Estimated by a model fitted to DFT

According to ML-predicted r2SCAN+rVV10, a film of HfW2 (100) (Fd-3m) on MnAl (001) (P4/mmm) has a W_sep of 4.81 J m-2.
At the ML-predicted r2SCAN+rVV10 level, a film of RhTe (10-10) (P63/mmc) on BaTiO3 (100) (P4mm) (remark: this method failed a lab check: work of separation) shows a W_sep of 0.48 J m-2.
According to ML-predicted r2SCAN+rVV10, a film of LiO (0001) (P63/mmc) on ScN (100) (Fm-3m) has a W_sep of 1.14 J m-2.
At the ML-predicted r2SCAN+rVV10 level, a film of PbTiO3 (210) (P4mm) on CdSe (110) (F-43m) shows a W_sep of 0.69 J m-2.